These calculated values have been blurred a little, so none is exact

{"formula": "rhombohedral lanthanum aluminate", "sg": "R-3c", "case": "beryllium hopping between interstitial positions, rhombohedral, +2 charge state", "xc": "approximate DFT-HSE06", "E_m (3D) [eV]": 1.16}
{"formula": "aluminum nitride", "case": "gallium–vacancy defect pair (Ga_Al–V_N)", "xc": "approximate DFT-HSE06", "pairing energy for neutral defects (positive means attraction) [eV]": 0.98}
{"formula": "h-boron nitride", "sg": "P63/mmc", "case": "nitrogen-site oxygen", "xc": "approximate DFT-HSE06", "(-/0) acceptor level above the valence band [eV]": 5.75}
{"formula": "monoclinic hafnium oxide", "sg": "P21/c", "case": "aluminum–hydrogen defect pair (Al_Hf–H_i)", "xc": "approximate DFT-HSE06", "remark": "the host may rearrange around Al_Hf(+1)", "pairing energy for Fermi level at the host's own trapped hole's level (positive means attraction) [eV]": -0.18}
{"formula": "cubic Sc2O3", "sg": "Ia-3", "case": "Al on Sc's site next to a vacancy of Sc", "xc": "approximate DFT-HSE06", "pairing energy for neutral defects (positive means attraction) [eV]": 0.32}
{"formula": "alpha-alumina", "case": "magnesium–nitrogen defect pair (Mg_Al–N_O)", "xc": "approximate DFT-HSE06", "pairing energy for (Mg_Al–N_O)^{-} from Mg_Al^{-} + N_O^{0} (positive means attraction) [eV]": -0.61}
{"formula": "gallium nitride", "case": "indium hopping between interstitial positions, +1 charge state", "xc": "approximate DFT-r2SCAN", "remark": "In r2SCAN a form with the displaced host atom further from the guest, or the host further rearranged, lies up to 0.2 eV below the lowest compact form", "barrier to migration along the (0 0 1) plane [eV]": 1.99}
{"formula": "silicon", "case": "gallium–manganese defect pair (Ga_Si–Mn_i)", "xc": "approximate DFT-HSE06", "pairing energy for (Ga_Si–Mn_i)^{0} from Ga_Si^{-} + Mn_i^{+} (positive means attraction) [eV]": 0.94}
{"formula": "zinc-blende GaAs", "sg": "F-43m", "case": "S on As's site next to interstitial H", "xc": "approximate DFT-HSE06", "pairing energy for E_F at midgap (positive means attraction) [eV]": 0.36}
{"formula": "monoclinic HZO", "sg": "Pc", "case": "nitrogen–tantalum defect pair (N_O–Ta_Hf), ordered alloy", "xc": "approximate DFT-HSE06", "pairing energy for (N_O–Ta_Hf)^{4+} from N_O^{3+} + Ta_Hf^{+} (positive means attraction) [eV]": -0.78}
{"formula": "quartz (silica)", "sg": "P3221", "case": "gallium–tin defect pair (Ga_Si–Sn_Si)", "xc": "approximate DFT-HSE06", "remark": "the host may rearrange around Ga_Si–Sn_Si(+1)", "(0/+) donor level above the valence band [eV]": 0.33}
{"formula": "wurtzite beryllium oxide", "case": "vacancy–vacancy defect pair (V_O–V_O)", "xc": "approximate DFT-HSE06", "pairing energy for neutral defects (positive means attraction) [eV]": -0.16}
{"formula": "beta-silicon nitride", "sg": "P63/m", "case": "germanium–magnesium defect pair (Ge_Si–Mg_Si)", "xc": "approximate DFT-HSE06", "remark": "the host may rearrange around Ge_Si–Mg_Si(+1)", "(0/+) donor level above the valence band [eV]": -0.11}
{"formula": "β-Ga2O3", "sg": "C2/m", "case": "Mg on Ga's site next to Si on Ga's site", "xc": "approximate DFT-HSE06", "pairing energy for neutral defects (positive means attraction) [eV]": 4.13}
{"formula": "zinc oxide", "case": "lithium–vacancy defect pair (Li_Zn–V_Zn)", "xc": "approximate DFT-HSE06", "remark": "Li_Zn probably holds its hole too weakly here", "pairing energy for E_F at midgap (positive means attraction) [eV]": -0.05}
{"formula": "monoclinic ZrO2", "sg": "P21/c", "case": "Cl on O's site next to N on O's site", "xc": "approximate DFT-HSE06", "remark": "at or just beyond a band edge in HSE06", "(2-/-) double acceptor level above the valence band [eV]": 5.16}
{"formula": "4H-SiC", "sg": "P63mc", "case": "B on C's site next to Cl on C's site", "xc": "approximate DFT-HSE06", "pairing energy for (B_C–Cl_C)^{2+} from B_C^{-} + Cl_C^{3+} (positive means attraction) [eV]": 1.17}
{"formula": "orthorhombic titanium disilicide", "sg": "Fddd", "case": "fluorine hopping between interstitial positions, C54", "xc": "approximate DFT-r2SCAN", "ΔE_m ([3 0 -1] direction) [eV]": 0.12}
{"formula": "zinc-blende ZnS", "sg": "F-43m", "case": "chlorine–vacancy defect pair (Cl_S–V_S)", "xc": "approximate DFT-HSE06", "remark": "the host may rearrange around Cl_S–v_S(0)", "(0/+) donor level above the valence band [eV]": 2.68}
{"formula": "diamond-cubic Ge", "sg": "Fd-3m", "case": "Al on Ge's site next to Al on Ge's site", "xc": "approximate DFT-HSE06", "pairing energy for (Al_Ge–Al_Ge)^{2-} from Al_Ge^{-} + Al_Ge^{-} (positive means attraction) [eV]": -0.55}
{"formula": "2H-tungsten disulfide", "case": "chlorine–niobium defect pair (Cl_S–Nb_W)", "xc": "approximate DFT-HSE06", "pairing energy for neutral defects (positive means attraction) [eV]": 1.94}